Machine-learned estimates follow: all values approximate what the named method would give, and none is a calculation or measurement. Some random noise has been added.

System: the complex formed by a Mg substitutional on W and Ag in an interstitial position in 2H-WS2; functional: ML-estimated HSE06; binding energy of the complex (> 0 is attractive) for neutral pair from neutral constituents: 1.5 eV.
The ML-estimated HSE06 result for the E_b (neutral pair from neutral constituents, isolated defects minus complex) of the Mo–C complex (Moᵢ–C(O)) in rutile (O₂Ti) is about 3.7 eV.
The binding energy for neutral pair from neutral constituents (positive = bound) for a pair made of Br replacing As and Au at an interstitial site in B3 AlAs, according to ML-estimated HSE06, is 1.2 eV.
Q: What is the ML-estimated HSE06 defect-pair binding energy for F on the S sublattice paired with Li substituting for W at nearest-neighbour distance in single-layer WS₂ (remark: all defects neutral)? A: about 2.9 eV.
The Eb (neutral pair from neutral constituents, > 0 is attractive) that ML-estimated HSE06 assigns to Re on In's site next to interstitial Cu in CuAu-I ordered InGaAs2 (P-4m2, an ordered alloy) is 0.59 eV.
Applied to interstitial Ru next to interstitial S in alpha-SnO (P4/nmm), ML-estimated HSE06 gives the binding energy Eb (neutral defects, positive means attraction) as 1.2 eV.
